Rough figures, taken from calculations and perturbed at random.

The predicted interfacial segregation energy relative to bulk AlN for substitutional Mg on the Al or Ga site at the AlN/GaN(0001) heterointerface (2.85 × 10¹⁴ atoms per square centimeter), using approximate DFT-HSE06, is -0.21 eV.
The approximate DFT-r2SCAN result for the metastable acceptor ionization energy (0/1-) of the Zr_Hf-O_i associate in baddeleyite-type hafnium oxide is about 1.8 eV.
Density functional theory with approximate HSE06 (Ansatz, on a learned potential's structure, coarse mesh) puts the per-defect segregation energy for a Σ9(221) GB in molybdenum containing a monovacancy at the large-volume site at -0.76 eV.
At the approximate r2SCAN+rVV10 with HSE06 band edges level, the E_v(bottom layer) - E_v(top layer) for monolayer GaSe stacked on monolayer Sb2Te2Se (remark: this method failed a lab check: barrier for holes) is 1.35 eV.
